Throughout this document, values are a machine-learned model's estimates of what the named functional would produce, not calculations or measurements. Some random noise has been added.

The ML-predicted r²SCAN prediction for the solute segregation energy (energy with the dopant at its preferred interface site less that with it in the semiconductor) of the Be-on-Ge substitution located at the germanium (100)/magnesium (hcp) boundary (remark: an idealized interface) is -0.7 eV.
If ML-predicted r²SCAN is used for the cadmium/silicon (111) heterointerface hosting a single Mo interstitial (remark: an idealized interface), the resulting interfacial segregation energy (energy at the preferred interface site, taking the semiconductor interior as zero) is about -0.5 eV.
The short answer is that the ML-predicted r2SCAN+rVV10 relaxed interfacial work of separation for gold (001) on magnesium gallate (001) (spinel type) with Zr at 0.88 monolayer coverage between them (remark: this method failed a lab check: a work of adhesion's change between two substrates) is 2.4 J m-2.
Evaluating the minimum segregation energy (interface minus semiconductor interior, at the most favourable site) for an interstitial Ni atom at the Ti2Pd3/silicon (100) interface (remark: an idealized interface) with ML-predicted r²SCAN gives -1.7 eV.
Within the ML-predicted r²SCAN approximation, the relaxed interfacial work of separation for an overlayer of platinum (111) on niobium pentoxide (111) (B-type pentoxide type) with 8.9e14 F atoms per square centimetre at the buried interface (remark: not checked against measurements) takes the value 0.64 J m-2.
The ML-predicted r²SCAN result for the relaxed work of separation of the CuZn (110)/tantalum disilicide (11-21) (C40 type) stack with N at an areal density of 5.2 nm^-2 between the layers (remark: not checked against measurements) is 1.2 J m-2.
ML-predicted r2SCAN+rVV10 relaxed interfacial work of separation for the aluminum (001)/lithium fluoride (001) (rock salt type) stack with 4.2 atoms of Zr per square nanometre between the layers (remark: this method failed a lab check: a work of adhesion's change between two substrates): 1.0 J m-2.
Within ML-predicted r²SCAN, the dopant segregation energy (positive if the dopant prefers the semiconductor interior to every interface site) for an interface between amorphous Al0.6Hf0.4O1.7 and SiGe (100) containing one B atom in an interstitial position (remark: an idealized interface; a learned potential made the glass) comes to about -2.3 eV.
The relaxed work of separation (cost per unit area of detaching the film, with the impurity on the more favourable face) obtained with ML-predicted r2SCAN+rVV10 for the aluminum (001)/titanium disilicide (111) (C54 structure) boundary decorated with 5.9 atoms/nm² of B (remark: this method has passed no lab check, and failed one on pairs that react) is 2.0 J m-2.
With exchange and correlation described by ML-predicted HSE06, the binding energy E_b (energy cost of separating the pair) for neutral defects for a bismuth–cadmium defect pair (Bi_Zr–Cd_Zr) in baddeleyite (zirconia) is 3.2 eV.
For the binding energy E$_b$ (positive means attraction) for neutral defects of the Mn$_{\mathrm{Si}}$–Ti$_{\mathrm{i}}$ complex in Si, ML-predicted HSE06 yields 2.4 eV.
The entry for the Na-Ru pair (Na$_\text{i}$–Ru$_\text{i}$) in GaP records the ML-predicted HSE06 pairing energy for neutral defects (positive means attraction) as 0.98 eV.
